Surrogate-model predictions

Within estimated r2SCAN+rVV10, CaPtO3(110) with an YPt2(110) overlayer (remark: this method failed a lab check: work of separation) is found to have an ideal work of separation of 4.6 J/m^2.

Within estimated r2SCAN+rVV10, Be(10-10) with a Zr2Se(100) overlayer is found to have an ideal work of separation of 2.1 J/m^2.

Within estimated r2SCAN+rVV10, Fm-3m Ir(100) on R-3m BaNiF6(10-10) (remark: this method failed a lab check: work of separation) is found to have an ideal work of separation of 1.2 J/m^2.

Within estimated r2SCAN+rVV10, Sr(10-11) with a PtCoO2(0001) overlayer is found to have an ideal work of separation of 4.6 J/m^2.